Machine-learning estimates, not calculations

| compound | space group | case | functional | remark | result |
|---|---|---|---|---|---|
| 4H-SiC | P63mc | Au on Si's site next to interstitial O | ML-HSE | - | pairing energy (positive = bound) for neutral defects 1.16 eV |
| monoclinic HfO2 | P21/c | Ti on Hf's site next to interstitial vanadium (V, which isn't a vacancy) | estimated HSE | shallow levels aren't counted | E(4+/3+) - E_VBM 0.02 eV |
| θ-Al2O3 | - | F-C pair (F_O–C_i) | ML-estimated HSE | - | pairing energy (positive = bound) for F_O^1+ + C_i^1- ⇌ (F_O–C_i)^0 1.4 eV |